Estimates, from a fitted model

Columns: ML-estimated thermal conductivity [W/(m K)]; ML-estimated characteristic Debye temperature [kelvins]; ML-estimated formation enthalpy [eV/atom]; ML-estimated bulk modulus [GPa]
Er0.75Mo0.25: 6.1, 200, -0.04, 61
Ca2.88Fe0.09Mn0.03Al2Si2.9Ge0.1O12: 6.3, 800, -3.38, 168
Si0.9C0.1: 31.0, 670, 0.00, 110
Co3Sn1.9In0.1S2: 2.18, 340, -0.37, 107
ScNO3: 3.60, 420, -1.85, 69
MgSi0.85Ge0.15N2Yb0.02O0.03: 13.6, 820, -1.34, 176
Na2NiMo2H20O18 (P21/c): 1.31, 380, -1.27, 27.0
Zn1.4EuBe0.6P2: 3.89, 340, -0.87, 66
Na3Zn2GaTe2Se3: 0.84, 200, -0.91, 29.6
Sm6FeTe2: 1.12, 190, -0.76, 53
Cr1.83CuSn0.17S4: 2.02, 330, -0.78, 95
Rb3Au2Br9: 0.456, 110, -1.00, 12.6
MgSi0.97Ge0.03O3: 8.2, 840, -3.19, 156
Eu0.95Zn2P1.4Si0.6: 3.44, 320, -0.73, 63
Ag0.3Cu0.7MoO3F: 1.18, 270, -1.72, 52
Ta4SiSe4: 1.37, 220, -0.75, 67
Pb0.71Sn0.29S (Pnma): 0.57, 200, -0.51, 39.3
InCl3: 1.69, 170, -1.40, 13.4
ScCu2.88Ag0.12: 47.0, 330, -0.22, 111
In2S2.72Te0.28: 1.26, 220, -0.70, 40.4
SrHg2Sb2 (P-3m1): 1.04, 150, -0.43, 42.0
Ba7Si9O25: 2.06, 390, -3.36, 67
TeH6CO4 (I-42d): 1.28, 250, -0.83, 15.6
aluminum monoselenide: 14.3, 240, -0.98, 30.1
La3Cr5O12: 3.91, 510, -2.94, 163
lutetium gallium garnet: 7.4, 510, -2.91, 183
Sr0.097Mg0.005Mn0.873Fe0.02CO3: 3.64, 500, -1.90, 106
Sr2In2Ge2PdO10: 2.23, 380, -2.16, 108
Mn3Ge2Te6: 1.60, 160, -0.34, 28.3
AlFe2Co: 23.4, 470, -0.25, 173
Cd0.65Ca0.35O: 4.43, 390, -2.02, 126
GdTa3Sb6 (P6322): 7.7, 260, -0.45, 103